Dy3Zn16Cr2Pd6Au6 [Pmmn] by ML-r2SCAN => electron-phonon resistivity at 300 K 37 μΩ cm
Ge3 In1 Li1 [No. 82] by ML-r2SCAN => electron-phonon resistivity at 300 K 50 μΩ cm
Ag1 Ca4 Hg1 [No. 26] by ML-r2SCAN => electron-phonon resistivity at 300 K 39 μΩ cm
K1 Pb2 [No. 227] by ML-r2SCAN => electron-phonon resistivity at 300 K 37 μΩ cm
Cu2 Ga2 Sm1 [No. 139] by ML-r2SCAN => electron-phonon resistivity at 300 K 16 μΩ cm
Ge1 Sb6 [No. 166] by ML-PBEsol => electron-phonon resistivity at 300 K 16 μΩ cm
N3 Ni6 Pt4 Sn6 [No. 70] by ML-r2SCAN => electron-phonon resistivity at 300 K 49 μΩ cm
OTi7N8 [Fm-3m] by ML-r2SCAN => electron-phonon resistivity at 300 K 48 μΩ cm
Co6 La2 Mo1 Sn2 Ti5 [No. 10] by ML-r2SCAN => electron-phonon resistivity at 300 K 99 μΩ cm
Ni7 Pd1 Sc8 Zn8 [No. 156] by ML-r2SCAN => electron-phonon resistivity at 300 K 50 μΩ cm
O1 Sc2 [No. 141] by ML-r2SCAN => electron-phonon resistivity at 300 K 52 μΩ cm
Pd8 Sc1 Sn1 [No. 160] by ML-r2SCAN => electron-phonon resistivity at 300 K 19 μΩ cm
AcY3Mg3Sn6Hg2Pd12 [Cmmm] by ML-r2SCAN => electron-phonon resistivity at 300 K 32 μΩ cm
Ga1 Zr2 [No. 140] by ML-r2SCAN => electron-phonon resistivity at 300 K 39 μΩ cm
ZrBr3 [P42/mmc] by ML-PBEsol + SOC => electron-phonon resistivity at 300 K 101 μΩ cm
Ca2 Os1 [No. 189] by ML-PBEsol + SOC => electron-phonon resistivity at 300 K 63 μΩ cm
Ca1 Ge1 Ni4 P2 [No. 82] by ML-r2SCAN => electron-phonon resistivity at 300 K 38 μΩ cm
Al1 Ir3 Os2 Si5 Zr2 [No. 1] by ML-r2SCAN => electron-phonon resistivity at 300 K 76 μΩ cm
Ti1 Zr3 [No. 194] by ML-r2SCAN => electron-phonon resistivity at 300 K 54 μΩ cm
Au1 Ir1 O4 [No. 14] by ML-r2SCAN => electron-phonon resistivity at 300 K 38 μΩ cm
Ti6CINO3 [P63/mmc] by ML-PBEsol => electron-phonon resistivity at 300 K 69 μΩ cm
Al1 Lu3 [No. 221] by ML-r2SCAN => electron-phonon resistivity at 300 K 51 μΩ cm
Ga1 Pd1 Sc2 [No. 123] by ML-PBEsol + SOC => electron-phonon resistivity at 300 K 28 μΩ cm
Ir1 Ni6 [No. 5] by ML-PBEsol => electron-phonon resistivity at 300 K 10 μΩ cm
Os2 S1 Te2 [No. 12] by ML-r2SCAN => electron-phonon resistivity at 300 K 87 μΩ cm
Ga5 Ru1 Y1 [No. 123] by ML-r2SCAN => electron-phonon resistivity at 300 K 20 μΩ cm
Au2 In2 Sr1 [No. 129] by ML-PBEsol + SOC => electron-phonon resistivity at 300 K 27 μΩ cm
Al3 Cd1 Mn3 Nd2 Zn1 [No. 44] by ML-r2SCAN => electron-phonon resistivity at 300 K 89 μΩ cm
Al1 Ca1 Ni1 [No. 189] by ML-PBEsol => electron-phonon resistivity at 300 K 24 μΩ cm
Cu1 Sb1 Y1 [No. 187] by ML-PBEsol => electron-phonon resistivity at 300 K 28 μΩ cm
In2 Sb1 [No. 225] by ML-PBEsol + SOC => electron-phonon resistivity at 300 K 18 μΩ cm
La2IrC2 [I4/mmm] by ML-r2SCAN => electron-phonon resistivity at 300 K 45 μΩ cm